# ML estimates

ML-DFT (r2SCAN) run on orthorhombic LaPdCa2 (#63), V_Ca⁰, Ca-rich finished: E_f = 1.4 eV
ML-r2SCAN+rVV10 run on tetragonal CdAg4SnHgGeO8 (#121), V_Ag⁰, Ag-rich finished: E_f = 0.7 eV